These calculated values have been blurred a little, so none is exact

Task: estimate the approximate DFT-HSE06 result for the B_Al–Ga_Al center in wurtzite AlN (space group P63mc).
Answer: pairing energy for (B_Al-Ga_Al)^{0} formed from B_Al^{0} + Ga_Al^{0} (positive = bound) 0.19 eV

Q: What does approximate DFT-HSE06 give for the Cd_Ga–S_N center in wurtzite GaN (space group P63mc)?
A: The pairing energy for (Cd_Ga-S_N)^{1+} formed from Cd_Ga^{0} + S_N^{1+} (positive = bound) is 0.15 eV.